Estimates, from a fitted model

Columns: ML-estimated melting point [K]; ML-estimated indentation hardness [GPa]
HgGe2Se5, 830, 1.48
AlLa2, 1200, 1.84
HoEr, 1600, 0.52
La3Na3TlSe9As, 1100, 1.57
Ni4PtNd, 1800, 5.2
GePd2, 1400, 2.94
AgInZr2S6, 1400, 2.78
V3F8, 1300, 5.1
Si0.1Ni0.9, 1600, 3.71